Machine-learning estimates, not calculations

compound  theory  remark  work of separation [J/m²]
Pm-3m SrHg(111) on Fm-3m NiSi2(111)  ML-estimated r2SCAN+rVV10  -  1.65
triclinic Fe3Al2Si3(001)/trigonal La2O3(0001) junction  ML-estimated r2SCAN+rVV10  -  1.55
I4/mcm Mo2B(101) on Pm-3m HoTl(110)  ML-estimated r2SCAN+rVV10  -  3.33
film of CuPd(110) on Ta2O5(111)  ML-estimated r2SCAN+rVV10  this method failed a lab check: a work of adhesion's change between two substrates  1.09